crystal	theory	remark	reversible work of separation per unit interface area [J/m2]
bilayer ReSeS	ML-r2SCAN+rVV10	this method failed a lab check	0.333